# Machine-learning estimates for possibly hypothetical materials (not first-principles results)

At the ML-HSE06 level, monoclinic C12H13BrO3 (space group P2_1) shows an estimated bandgap of 4.52 eV. According to ML-HSE06, tetragonal Ru2MnO6 (space group P4_2/mnm) has an estimated bandgap of 0.36 eV.